Machine-learning estimates, not calculations

SrN6(011) [Fddd] covered by TiAlN2(001) [P4/mmm] [rock salt (100)] by ML-predicted r2SCAN+rVV10 (remark: this method failed a lab check: work of separation) -> W_sep 1.1 J/m^2
YSi2(10-10) [P6/mmm] covered by YGe3(001) [Cmcm] by ML-predicted r2SCAN+rVV10 -> W_sep 1.6 J/m^2
SrMg2Bi2(10-11) [P-3m1] covered by In(110) [I4/mmm] by ML-predicted r2SCAN+rVV10 (remark: this method failed a lab check: work of separation) -> W_sep 0.6 J/m^2
TiS3(001) [P2_1/m] covered by BAs(110) [F-43m] by ML-predicted r2SCAN+rVV10 -> W_sep 1.1 J/m^2
ScAs(100) [Fm-3m] covered by Mg(0001) [P6_3/mmc] by ML-predicted r2SCAN+rVV10 -> W_sep 1.1 J/m^2
P212121 Ag2SiO3(010) on F-43m BP(110) by ML-predicted r2SCAN+rVV10 -> W_sep 1.8 J/m^2
KNO3(11-20) [R3m] covered by Mo2N(101) [I4_1/amd] by ML-predicted r2SCAN+rVV10 (remark: this method failed a lab check: work of separation) -> W_sep 1.3 J/m^2
Ru4Si3(001) [Pnma] covered by TiAl3(112) [I4/mmm] by ML-predicted r2SCAN+rVV10 -> W_sep 3.9 J/m^2
Ca2ZnN2(001) [I4/mmm] covered by Pd3Te2(010) [Cmcm] by ML-predicted r2SCAN+rVV10 (remark: this method failed a lab check: work of separation) -> W_sep 1.2 J/m^2
Pm-3m LaSn3(111) on I4/mmm Y2BiO2(101) by ML-predicted r2SCAN+rVV10 -> W_sep 0.9 J/m^2
YTaO4(010) [P2/c] covered by ZnS(110) [F-43m] by ML-predicted r2SCAN+rVV10 -> W_sep 0.6 J/m^2
LaPd3(111) [Pm-3m] covered by TaAs(101) [I4_1md] by ML-predicted r2SCAN+rVV10 -> W_sep 2.3 J/m^2